# Machine-learning estimates

compound & symmetry & case & functional & remark & result \\
\hline
CaCdPBr & P2_1, monoclinic & - & ML-r²SCAN+rVV10 & - & hole mass 1.1 m_e \\
Na5Li3Br8(10-14) slab & R-3m, rhombohedral & - & ML-r2SCAN meta-GGA & - & ionization potential 6.6 eV \\
Ca16Hf8TiSn7O48 & P2_1/c, monoclinic & neutral vacant Hf site (Va_Hf), Hf-rich & ML-r2SCAN meta-GGA & - & defect formation energy 16.5 eV \\
HfPt2Si3 & P4/mmm & - & ML-r2SCAN meta-GGA & - & plasma energy in r2SCAN 4.1 eV \\
Ga2Te2S(010) slab & Cc, monoclinic & - & ML-r²SCAN+rVV10 & - & ionization potential 5.6 eV \\
Zr2V2Cr2NiO11 & R3, rhombohedral & - & ML-r²SCAN+U & - & bulk modulus 207 GPa \\
BaPtPuS3 & Cmcm, orthorhombic & - & ML-r2SCAN meta-GGA & without LO-TO splitting & top optical phonon 324 cm⁻¹ \\
Al0.625Ga0.375As/AlAs0.9375P0.0625 on AlAs(001) & - & - & ML-HSE06 + SOC & this method failed a lab check & hole barrier from the first layer into the second 0.3 eV \\
Na3NdAs & P4/nmm, tetragonal & - & ML-r2SCAN meta-GGA & - & resistivity at 300 K 19 μΩ cm \\
W(110) on ZnWO4(010) (wolframite structure) & - & - & ML-r²SCAN+rVV10 with HSE06 band edges & - & electron barrier 0.4 eV \\
LiSc3Tc4N8 & Pnma, orthorhombic & - & ML-r2SCAN meta-GGA & - & bulk modulus 252 GPa \\
PtAu5(11-2) slab & C2/m, monoclinic & - & an ML model of the study of adsorption in HSE06 (starting from r²SCAN's structures) & - & adsorption energy of H by HSE06 -0.4 eV \\
K2Cu(SO4)Cl2 & Pnma & - & ML-r2SCAN meta-GGA & - & mean electron mass 14 electron masses \\
MnS5F & P1, triclinic & - & ML-r²SCAN+rVV10 & - & bulk modulus 25 GPa \\
In3SbAs2 & F-43m, cubic & - & ML-r²SCAN and r²SCAN+rVV10 & - & electronic permittivity 14 \\
NpOSe & P4/nmm, tetragonal & - & ML-r2SCAN meta-GGA & - & predicted band gap 0.1 eV \\